ML estimates for materials that may not exist (not calculations)

Compound  Space group  Method  Remark  ω_max(Γ) [1/cm]
TaRuO4  I41md  ML-r2SCAN+U  without LO-TO splitting  833
monoclinic BaEuF5  C2/c, monoclinic  ML-r2SCAN  without LO-TO splitting  443
tetragonal ordered RbI0.75Br0.25  I-42m, tetragonal  ML-r2SCAN+rVV10  without LO-TO splitting  116
monoclinic ZnCoP2O7  P21/c, monoclinic  ML-r2SCAN+U  without LO-TO splitting  1202
Ca5TeSe4  Immm  ML-r2SCAN+rVV10  without LO-TO splitting  240
monoclinic Mg3Ta2O8  C2/c, monoclinic  ML-r2SCAN0  without LO-TO splitting  869
BaCa2MgGa2Ge4O14  P-1  ML-r2SCAN  without LO-TO splitting  861
triclinic GaZrO4  P-1, triclinic  ML-r2SCAN  without LO-TO splitting  907